Machine-learning estimates, not calculations

{"formula": "P3121 IrGe4(10-11) on P-3m1 PtSe2(0001)", "xc": "ML-predicted r²SCAN+rVV10", "work of separation [J/m²]": 0.56}
{"formula": "Im-3m V(100) on P63/mmc Hf(10-10)", "xc": "ML-predicted r²SCAN+rVV10", "work of separation [J/m²]": 3.96}
{"formula": "P41212 SiO2(001) on Pm-3m Ca3SnO(100)", "xc": "ML-predicted r²SCAN+rVV10", "work of separation [J/m²]": 2.6}
{"formula": "I-4 Ni3P(100) on Fm-3m NbN(100)", "xc": "ML-predicted r²SCAN+rVV10", "work of separation [J/m²]": 3.05}
{"formula": "Pm-3m YPt3(100) on I-42d MgGeAs2(001)", "xc": "ML-predicted r²SCAN+rVV10", "remark": "this method failed a lab check: work of separation", "work of separation [J/m²]": 3.25}
{"formula": "R-3m BaGeF6(11-20) on Cmcm CaSO4(001)", "xc": "ML-predicted r²SCAN+rVV10", "work of separation [J/m²]": 0.41}
{"formula": "Mo(110)/TaN-ended tungsten carbide-type TaN(10−11) interface", "xc": "ML-predicted r²SCAN+rVV10", "remark": "this method has passed no lab check, and failed one on pairs that react", "work of separation [J/m²]": 4.37}
{"formula": "P-4m2 CdZnTe2(100) [zincblende (110)] on R-3m B6As(10-11)", "xc": "ML-predicted r²SCAN+rVV10", "work of separation [J/m²]": 1.41}
{"formula": "P63/mmc Zr(0001) on Fm-3m YSe(100)", "xc": "ML-predicted r²SCAN+rVV10", "work of separation [J/m²]": 1.86}
{"formula": "P-6m2 WN(10-10) on P-3m1 CaCd2Sb2(0001)", "xc": "ML-predicted r²SCAN+rVV10", "remark": "this method failed a lab check: work of separation", "work of separation [J/m²]": 0.57}
{"formula": "Fm-3m CaTe(100) on I-42m Cu2CdSnTe4(001)", "xc": "ML-predicted r²SCAN+rVV10", "work of separation [J/m²]": 0.63}
{"formula": "P-3m1 Er2O2Se(0001) on Fm-3m PbSe(111)", "xc": "ML-predicted r²SCAN+rVV10", "work of separation [J/m²]": 0.32}
{"formula": "P63/mcm Ti5Si3(10-10) on Fm-3m Cu(111)", "xc": "ML-predicted r²SCAN+rVV10", "work of separation [J/m²]": 3.6}
{"formula": "Fm-3m NbN(100) on P21/c Co2Al9(001)", "xc": "ML-predicted r²SCAN+rVV10", "work of separation [J/m²]": 2.24}
{"formula": "Cmcm Fe3Al2Si4(010) on P2/c ScNbO4(110)", "xc": "ML-predicted r²SCAN+rVV10", "remark": "this method failed a lab check: work of separation", "work of separation [J/m²]": 1.62}
{"formula": "Pnma BiCuS2(001) on Pnnm Bi2O2S(110)", "xc": "ML-predicted r²SCAN+rVV10", "work of separation [J/m²]": 0.53}
{"formula": "I41md NbP(001) on Fm-3m Tl2PtCl6(110)", "xc": "ML-predicted r²SCAN+rVV10", "remark": "this method failed a lab check: work of separation", "work of separation [J/m²]": 2.32}
{"formula": "Ni(111)/Ta2O5(110) interface", "xc": "ML-predicted r²SCAN+rVV10", "remark": "this method failed a lab check: a work of adhesion's change between two substrates", "work of separation [J/m²]": 1.33}
{"formula": "P63/mmc Zr2InN(0001) on P63/mmc V2GaC(0001)", "xc": "ML-predicted r²SCAN+rVV10", "work of separation [J/m²]": 4.49}
{"formula": "In(101)/baddeleyite-type HfO2(001) interface", "xc": "ML-predicted r²SCAN+rVV10", "remark": "this method failed a lab check: a work of adhesion's change between two substrates", "work of separation [J/m²]": 0.66}
{"formula": "C2 Ni5Ge3(100) on Fm-3m AgBr(100)", "xc": "ML-predicted r²SCAN+rVV10", "remark": "this method failed a lab check: work of separation", "work of separation [J/m²]": 1.33}
{"formula": "Rh(111)/rock salt-type TaN(110) interface", "xc": "ML-predicted r²SCAN+rVV10", "remark": "this method has passed no lab check, and failed one on pairs that react", "work of separation [J/m²]": 4.53}
{"formula": "P63/mmc Ti3Al(10-10) on Pm-3m ZrIr3(111)", "xc": "ML-predicted r²SCAN+rVV10", "work of separation [J/m²]": 5.41}
{"formula": "Re(0001)/KCl(110) interface", "xc": "ML-predicted r²SCAN+rVV10", "remark": "this method failed a lab check: a work of adhesion's change between two substrates", "work of separation [J/m²]": 0.45}